Q: What does an ML model of a dielectric-dependent hybrid + spin-orbit coupling give for β-Ga2S3/β-Al1.5In0.25Ga0.25O3 on β-Al0.5Ga1.5O3(001) (remark: this method failed a lab check)?
A: The conduction band offset (second layer relative to the first layer) is 0.9 eV.

Task: estimate the ML model of a dielectric-dependent hybrid + spin-orbit coupling result for the β-Al₀.₂₅Ga₁.₇₅O₃/β-Al₀.₅In₀.₅GaO₃ heterojunction on β-Al₁.₂₅In₀.₂₅Ga₀.₅O₃(001) (remark: this method failed a lab check).
Answer: conduction band offset (second layer relative to the first layer) -0.3 eV

Q: What does an ML model of a dielectric-dependent hybrid + spin-orbit coupling give for the La₀.₅Y₀.₅Al₀.₅In₀.₅O₃/AgTa₀.₂₅Nb₀.₇₅O₃ heterojunction on SrHf₀.₅Sn₀.₅O₃(001) (remark: this method failed a lab check)?
A: The conduction band offset (second layer relative to the first layer) is -2.7 eV.

Q: What does an ML model of a dielectric-dependent hybrid + spin-orbit coupling give for the NaTa₀.₅Nb₀.₅O₃/Ba₀.₅Sr₀.₅TiO₃ heterojunction on PbTiO₃(001) (remark: this method failed a lab check)?
A: The conduction band offset (second layer relative to the first layer) is -0.1 eV.

Task: estimate the ML model of a dielectric-dependent hybrid + spin-orbit coupling result for KTa0.5Nb0.5O3/NaSbO3 on NdGaO3(001) (remark: this method failed a lab check).
Answer: conduction band offset (second layer relative to the first layer) -0.5 eV

Task: estimate the ML model of a dielectric-dependent hybrid + spin-orbit coupling result for LaGaO3/SrZrO3 on KTaO3(001) (remark: this method failed a lab check).
Answer: conduction band offset (second layer relative to the first layer) 0.0 eV

Q: What does an ML model of a dielectric-dependent hybrid + spin-orbit coupling give for the β-AlGaO₃/β-Al₀.₂₅In₀.₅Ga₁.₂₅O₃ heterojunction on β-Ga₂O₃(2̄01) (remark: this method failed a lab check)?
A: The conduction band offset (second layer relative to the first layer) is -0.9 eV.

Task: estimate the ML model of a dielectric-dependent hybrid + spin-orbit coupling result for the β-Al₁.₅In₀.₅O₃/β-Al₀.₇₅In₀.₅Ga₀.₇₅O₃ heterojunction on β-Ga₂O₃(010) (remark: this method failed a lab check).
Answer: conduction band offset (second layer relative to the first layer) -0.9 eV

Q: What does an ML model of a dielectric-dependent hybrid + spin-orbit coupling give for the BaHf₀.₇₅Ti₀.₂₅O₃/BaTiO₃ heterojunction on LaScO₃(001) (remark: this method failed a lab check)?
A: The conduction band offset (second layer relative to the first layer) is -0.8 eV.

Task: estimate the ML model of a dielectric-dependent hybrid + spin-orbit coupling result for the β-In₀.₂₅Ga₁.₇₅O₃/β-Al₁.₅Ga₀.₅O₃ heterojunction on β-In₀.₂₅Ga₁.₇₅O₃(010) (remark: this method failed a lab check).
Answer: conduction band offset (second layer relative to the first layer) 1.6 eV

Task: estimate the ML model of a dielectric-dependent hybrid + spin-orbit coupling result for the β-AlIn₀.₅Ga₀.₅O₃/β-In₀.₂₅Ga₁.₇₅O₃ heterojunction on β-AlIn₀.₂₅Ga₀.₇₅O₃(2̄01) (remark: this method failed a lab check).
Answer: conduction band offset (second layer relative to the first layer) -0.3 eV

Task: estimate the ML model of a dielectric-dependent hybrid + spin-orbit coupling result for the AgNbO₃/SrZr₀.₇₅Hf₀.₂₅O₃ heterojunction on Ca₀.₅Pb₀.₅HfO₃(001) (remark: this method failed a lab check).
Answer: conduction band offset (second layer relative to the first layer) 2.6 eV

Q: What does an ML model of a dielectric-dependent hybrid + spin-orbit coupling give for the β-Ga₂O₃/β-Al₀.₂₅In₀.₅Ga₁.₂₅O₃ heterojunction on β-Ga₂O₃(001) (remark: this method failed a lab check)?
A: The conduction band offset (second layer relative to the first layer) is -0.2 eV.

Q: What does an ML model of a dielectric-dependent hybrid + spin-orbit coupling give for the CaSnO₃/BaZrO₃ heterojunction on Y₀.₅Bi₀.₅Al₀.₅Lu₀.₅O₃(001) (remark: this method failed a lab check)?
A: The conduction band offset (second layer relative to the first layer) is 0.6 eV.

Q: What does an ML model of a dielectric-dependent hybrid + spin-orbit coupling give for the LaGa₀.₇₅Sc₀.₂₅O₃/KTaO₃ heterojunction on NaNbO₃(001) (remark: this method failed a lab check)?
A: The conduction band offset (second layer relative to the first layer) is -2.9 eV.

Q: What does an ML model of a dielectric-dependent hybrid + spin-orbit coupling give for BiGaO3/Sr0.5Pb0.5Zr0.25Ti0.75O3 on PbZr0.25Ge0.75O3(001) (remark: this method failed a lab check)?
A: The conduction band offset (second layer relative to the first layer) is -0.5 eV.